Estimates, from a fitted model

# ML-estimated static dielectric constant; ML-estimated bulk modulus [GPa]
NdYbO₃ 23.2 150
Ba₂Mg₀.₇₆Zn₀.₂₄WO₆ 19.3 130
Hf₃SiO₈ 16.4 240
GdPbO₄ 19.1 150
HfLi₂Mo₃O₁₂ 11.2 80
CoHfO₃ 17.8 180
Sr₄LaB₃O₁₀ 11.2 90
Nb₂VSO₁₀ 15.4 60